Output of a DFT surrogate (not calculations).

Crystal; Space group; Method; Static dielectric constant
CsHPO3; P21/c, no. 14; ML-r2SCAN; 6.04
ZnSnNb2O8; C2/c, no. 15; ML-r2SCANh; 21.1
Hf(PO4)F; C2/c, no. 15; ML-r2SCAN; 8.9
ordered Sn0.75Si0.25O2; P2, no. 3; ML-r2SCAN; 13.3
Cd2Lu7O18; P2/c, no. 13; ML-PBEsol+U; 13.9
Zn4N6O13; I-43m; ML-r2SCAN+U and HSE06; 5.70
CuSi2NH2F; P-1, no. 2; ML-r2SCAN and r2SCAN+rVV10; 5.75
CuMnF6; P-1, no. 2; ML-r2SCAN and HSE06; 6.17
Sr2CaCu2HgO6; P4/mmm, no. 123; ML-r2SCAN and HSE06; 12.3
LaGeF5; C2/c; ML-r2SCAN+U and HSE06; 10.5
RbBeTl9In4F24; P-1; ML-PBEsol+U; 18.9
Na4BaSi2Se6; C2, no. 5; ML-r2SCAN and r2SCAN+rVV10; 9.4
Sr4Be2GeSi3O14; Cm; ML-r2SCAN; 8.2
HfAsPO7; P-1, no. 2; ML-r2SCANh; 7.7
TaO(PO4); P212121, no. 19; ML-r2SCAN; 15.1
C8H20NiO8; P-1, no. 2; ML-r2SCAN+U and HSE06; 3.83
AgCd2BS4; Pmn21; ML-r2SCAN; 9.6
C6H5NO2S3; P21/c, no. 14; ML-r2SCAN+U and HSE06; 4.44
BaSr2Pb2Si4O14; C2, no. 5; ML-r2SCAN+U and HSE06; 12.0
CuMgF6; P2/c, no. 13; ML-r2SCAN; 7.8
Hf9TiV2O24; P-1, no. 2; ML-r2SCAN+U and HSE06; 22.8
NiMoO4; P2/c, no. 13; ML-PBEsol+U; 17.3
GaSn2BiTe5; P21/c, no. 14; ML-r2SCAN and r2SCAN+rVV10; 41.7
Mg2Zn3GeP2Se4; P21/m, no. 11; ML-PBEsol; 10.5